Neither calculated nor measured, every value below is a machine-learned model's estimate of what the named method would find. Some random noise has been added.

For the nearest-neighbour pair of an interstitial Cr atom and an interstitial Mn atom in θ-Al2O3 (remark: all defects neutral), the pairwise binding energy at the surrogate HSE06 level of theory is 2.3 eV.
For the 1NN complex of C at a site normally held by Zn with one Hf atom in an interstitial position in ZnSe (F-43m) (remark: all defects neutral), surrogate HSE06 gives the pair binding energy as 4.3 eV.
For the interface segregation energy (lowest-energy interface site minus semiconductor bulk site) for one Mg atom in place of a host Ge atom at the junction of CoSi (FeSi type) and Ge(001) (remark: an idealized interface), the surrogate r2SCAN value is -1.8 eV.
Here the pair binding energy (neutral charge states, negative if unbound) for a defect pair in hexagonal La2O3 with Sb at a site normally held by La next to C at a site normally held by O is given by surrogate HSE06 as 4.1 eV.
The surrogate HSE06 result for the binding energy (cost of moving the two defects far apart, all species neutral) of the first-neighbour pair formed by W at a site normally held by Al and the V_Al defect in θ-Al2O3 is 5.0 eV.
The surrogate HSE06 value of the defect binding energy (pair and separate parts all uncharged, positive means bound) for an extra Ag atom between lattice sites and Si occupying one O site on neighbouring sites in bixbyite In2O3 is about 1.5 eV.
Evaluating the interface segregation energy (lowest-energy interface site minus semiconductor bulk site) for P occupying one Ge site at the interface that Ge(110) forms with Cu (remark: an idealized interface) with surrogate r2SCAN gives about -1.23 eV.
Surrogate HSE06 puts the association energy (energy released on pairing, with all species neutral) for a defect pair in LaAlO3 with Hf at a site normally held by La next to substitutional Ag on the Al site at about 4.4 eV.
For Ir(001) bonded to corundum-type Ga2O3(11-20) with 9.1e14 atoms/cm² of Al in between (remark: this method failed a lab check: a work of adhesion's change between two substrates), the surrogate r2SCAN+rVV10 relaxed work of separation (cost per unit area of detaching the film, with the impurity on the more favourable face) is about 2.9 J/m².
For a pair of adjacent defects in GaAs comprising the Br-on-As substitution and C substituting for Ga, the defect-pair binding energy (all species neutral, positive for attraction) at the surrogate HSE06 level of theory is 0.56 eV.
Note on interstitial Au as a nearest neighbour of an interstitial Cl atom in rutile GeO2: binding energy (separated minus paired, all defects neutral) with surrogate HSE06 is 1.5 eV.
Property: pair binding energy (neutral charge states, negative if unbound); system: a defect pair in litharge-type SnO with Cd occupying one Sn site next to the F-on-O substitution; surrogate HSE06 value: 0.6 eV.
